Surrogate-model predictions

Within estimated r2SCAN+rVV10, tetragonal FePt(001) with an orthorhombic YSi(001) overlayer is found to have a W_sep of 3.52 J m-2.